This document contains no calculations or measurements, only machine-learned estimates of what each named method would give. Some random noise has been added.

In the case of an interstitial Al atom at the boundary between Ge(001) and a film of Ta5Si3 (relaxed from COD 1528331) (remark: an idealized interface), the bulk-to-interface transfer energy (dopant energy at the best interface site minus that in the semiconductor) from ML-predicted r2SCAN is -2.5 eV.
[ML-predicted r2SCAN] The interfacial segregation energy (energy at the preferred interface site, taking the semiconductor interior as zero) for the NbSi2/Ge(110) heterointerface hosting Al at a site normally held by Ge (remark: an idealized interface) is -0.9 eV.
Evaluating the energy of segregation (dopant at the optimal interface site minus dopant in the semiconductor) for an interstitial Mo atom at the junction of Zr5Ge3 and Si(001) (remark: an idealized interface) with ML-predicted r2SCAN gives -2.8 eV.
Within the ML-predicted r2SCAN approximation, the dopant segregation energy (positive if the dopant prefers the semiconductor interior to every interface site) for a single Sn atom replacing Si sitting between the Zr5Ge3 film and the Si(001) surface (remark: an idealized interface) takes the value about -0.5 eV.
Checked the ML-predicted r2SCAN dopant segregation energy for interstitial Sc at an interface site in the TiAl2/Si(001) stack (remark: an idealized interface) and got -2.1 eV.
The best-site segregation energy that ML-predicted r2SCAN assigns to the HfSi/Ge(110) heterointerface hosting one Se atom in place of a host Ge atom (remark: an idealized interface) is about -2.82 eV.
For the Mo interstitial at the Ge(001) face beneath a layer of Pd (remark: an idealized interface), the segregation energy per dopant atom expected from ML-predicted r2SCAN is -2.1 eV.
